Compound; Theory; Remark; E [GPa]
amorphous Sb48Ti45S7; ML-r²SCAN+rVV10; a learned potential made the glass; 65